P63/mmc Sr(0001) on P-3m1 Mg3Nb6O11(11-20) / ML-r²SCAN+rVV10 with HSE06 band edges (remark: this method failed a lab check) / n-type Schottky barrier: 0.5 eV
Si0.25Ge0.65625Sn0.09375/GaAs on InP(001) / ML-HSE06 with spin–orbit coupling (remark: this method failed a lab check) / CBO (GaAs relative to Si0.25Ge0.65625Sn0.09375): 0.0 eV
Co2Cr2V [Cmcm, No. 63], (130) surface / ML-r2SCAN meta-GGA / S adsorption energy (r2SCAN): -3.2 eV
amorphous SiO2/HfO2 with an oxide layer of 50% Tb and 50% W / ML-r2SCAN meta-GGA (remark: a learned potential made the glass; this method failed a lab check; the HfO2 is largely crystalline) / Vth shift: -0.23 V
ZrTe2/PdSe2 monolayer / ML-r²SCAN+rVV10 / unrelaxed work of adhesion: 0.3 J/m²
BiAu/amorphous HfO2 interface / ML-r2SCAN meta-GGA (remark: a learned potential made the glass) / unrelaxed W_sep: 0.3 J/m²
tungsten-hafnium glass (86 at.% W and 14 at.% Hf) / ML-r2SCAN meta-GGA (remark: a learned potential made the glass; the modulus is about 15% above a fully relaxed glass's) / tensile modulus: 194 GPa
Ge2Sb2Se7 [Cmcm] / ML-HSE06 hybrid DFT / predicted bandgap energy: 1.2 eV